Estimates for ideal, clean interfaces

Calculations on rhombohedral SrZrN2(10-14) on β-CdUO4(010) with estimated r2SCAN+rVV10 yield a W_sep of 1.17 J/m^2.

Calculations on cubic rubidium oxide (111) on β-PbF2(110) with estimated r2SCAN+rVV10 yield a W_sep of 0.6 J/m^2.

Calculations on Pm-3m NdCd(110) on R32 Ni3S2(10-11) with estimated r2SCAN+rVV10 yield a W_sep of 2.33 J/m^2.

Calculations on P-3m1 CaZn2As2(0001) on P42/nmc ZrO2(101) with estimated r2SCAN+rVV10 yield a W_sep of 0.77 J/m^2.

Calculations on lithium phosphate (010) with a zirconium(0001) overlayer with estimated r2SCAN+rVV10 (remark: this method failed a lab check: a work of adhesion's change between two substrates) yield a W_sep of 0.95 J/m^2.

With estimated r2SCAN+rVV10, we obtain for rutile-type germanium dioxide (100) with a niobium(110) overlayer (remark: this method failed a lab check: a work of adhesion's change between two substrates) a W_sep of 3.64 J/m^2.

Calculations on fcc rhodium(100) on rhombohedral RbYS2(0001) with estimated r2SCAN+rVV10 (remark: this method failed a lab check: work of separation) yield a W_sep of 0.39 J/m^2.

Calculations on tetragonal cadmium tin arsenide (100) on cubic zinc gallate (100) with estimated r2SCAN+rVV10 yield a W_sep of 1.38 J/m^2.

Calculations on Pm-3m LuMg(111) on Pm-3m Sc3InN(100) with estimated r2SCAN+rVV10 yield a W_sep of 2.13 J/m^2.

Calculations on niobium nitride (110) with a gold(001) overlayer with estimated r2SCAN+rVV10 (remark: this method has passed no lab check, and failed one on pairs that react) yield a W_sep of 2.54 J/m^2.

With estimated r2SCAN+rVV10, we obtain for Zr-terminated strontium zirconate (101) with a lead(111) overlayer (remark: this method failed a lab check: a work of adhesion's change between two substrates) a W_sep of 0.6 J/m^2.

With estimated r2SCAN+rVV10, we obtain for rhombohedral titanium(III) oxide (11-20) on cubic YMg(100) a W_sep of 2.11 J/m^2.